Estimates from a network trained on simulations for known or invented materials (not calculations)

Compound; Symmetry; Case; Functional; Remark; Result
orthorhombic LaRh4Ag(131) surface; Cmmm, #65; -; ML-RPBE; -; energy of adsorption of CH3 (GGA-RPBE) 0.53 eV
orthorhombic PtAlNbO6; Pna2_1, #33; -; ML-r2SCAN; -; static dielectric constant κ 18.9
monoclinic K3PaCa2Te6; C2/m, #12; -; ML-r2SCAN+rVV10; -; formation enthalpy -1.48 eV atom⁻¹
tetragonal Sc2Cr3Ge4; I-4m2, #119; -; ML-r2SCAN; -; elastic shear modulus 65 GPa
PS2; P-3m1; -; ML-PBEsol; -; resistivity ρ at 300 K 37.3 μΩ cm
interface of Al0.1875Ga0.8125As0.75P0.25 with GaP0.6875As0.3125 on a (001) In0.125Ga0.875As substrate; -; -; ML-HSE06 + SOC; this method failed a lab check; conduction band offset of the second layer with respect to the first layer -0.07 eV
SnO2(100) covered by ZnSe2(100), lattice match 2; -; -; ML-r2SCAN+rVV10 with HSE06 band edges; -; valence band offset of the film with respect to the substrate 3.00 eV
rhombohedral BaSrInTaO6; R3, #146; molybdenum substitutional on strontium; ML-r2SCAN with HSE06 band edges; further charges may be stable; (+1/0) thermodynamic transition level above the valence band edge 3.89 eV